InAs0.5P0.5/Cd0.25Mg0.75Se0.25Te0.75 on InP(001)
functional: ML-HSE06+SOC
remark: this method failed a lab check
electron barrier from the first layer into the second: 1.02 eV

amorphous Hf36Al30Ti28Ge6 oxide
functional: ML-r2SCAN+rVV10
remark: a learned potential made the glass
formation energy: -3.35 eV/atom